Estimated by a model fitted to DFT

An interstitial C atom complexed with a W atom occupying a Hf lattice site in o-hafnia in Pca2₁ was studied in ML-DFT-HSE06 (remark: shallow levels aren't counted), where its (4+/2+) defect level above the top of the valence band equals 2.84 eV.

B on Si's site next to In on Si's site in 4H-SiC in P63mc was studied in surrogate DFT-HSE06, where its association energy (> 0 is attractive) for B_Si (q = -1) + In_Si (q = 0) → (B_Si-In_Si) (q = -1) equals 0.48 eV.